| Formula | Space group | Functional | Remark | Result |
|---|---|---|---|---|
| SiAlYOx glass (Si:Al:Y = 74:20:6) | - | ML-HSE06 | a learned potential made the glass | estimated electronic band gap taking tail states into account 5.98 eV |
| YSb (011) surface | Pnma | ML-r2SCAN | - | work function 3.86 eV |
| MnNi14Al | R3m | ML-r2SCAN | - | plasma frequency 4.84 eV |
| Nb2MoO7 (11-1) surface | C2/c | ML-r2SCAN | - | work function 5.16 eV |
| a-BO0.6N0.6 on top of Si | - | ML-r2SCAN with hybrid band edges | a learned potential made the glass; this method failed a lab check | conduction band offset (B1O0.6N0.6 minus Si) 3.24 eV |
| RbSe6O2 | P-1 | ML-HSE06 | - | estimated bandgap energy 1.56 eV |
| Al2HfO5 | Pbam | ML-HSE06 | - | estimated bandgap energy 5.56 eV |
| In3Sb | P4/mmm | ML-r2SCAN+rVV10 | - | bulk modulus B0 44.5 GPa |